Estimated by a model fitted to DFT

trigonal TiSe$_{2}$(0001) on cubic Sc$_{3}$InN(111) by surrogate r2SCAN+rVV10 → work of separation W$_{sep}$ 2.07 J/m^2
palmierite-type Ba$_{3}$P$_{2}$O$_{8}$(0001) on trigonal MgO$_{2}$H$_{2}$(0001) by surrogate r2SCAN+rVV10 → work of separation W$_{sep}$ 0.73 J/m^2
Pnma LaYO3(001) on I4/mmm Ba2SnO4(001) by surrogate r2SCAN+rVV10 → work of separation W$_{sep}$ 0.78 J/m^2
rhombohedral Bi$_{2}$Te$_{2}$Se(0001) on rhombohedral MnTiO$_{3}$(0001) by surrogate r2SCAN+rVV10 → work of separation W$_{sep}$ 0.44 J/m^2